Approximate values from a learned model for materials that may not exist (not first-principles results):

Calculations on Ho₃Al₉GePd₃(101̄0) surface in P6̄m2 with ML-r2SCAN yield a surface energy γ of 1.32 J/m².

With ML-r2SCAN+rVV10, we obtain for Mo₃IrO₄H₄(203) surface in P4/mmm a surface energy γ of 1.58 J/m².

With ML-r2SCAN, we obtain for Cu₄Sr₄NiO₉(100) surface in Imm2 a surface energy γ of 1.06 J/m².

With ML-r2SCAN+rVV10, we obtain for BaAuAl(0001) surface in P6₃/mmc a surface energy γ of 0.77 J/m².

Calculations on M'-TmTaO₄(011) surface with ML-r2SCAN yield a surface energy γ of 1.24 J/m².

Calculations on Ca₂AgIn₇(100) surface in P4̄m2 with ML-r2SCAN yield a surface energy γ of 0.58 J/m².

Calculations on Zn₄H₈S₅ClO₄F₅(120) surface in P1̄ with ML-r2SCAN+rVV10 yield a surface energy γ of 0.31 J/m².

With ML-r2SCAN, we obtain for the (100) surface of Y3Ag2Mg9 in Immm a surface energy γ of 0.99 J/m².